monoclinic Al₄Nb₁₁ [No. 10], (100) surface
functional: ML-r²SCAN+rVV10
work function: 4.2 eV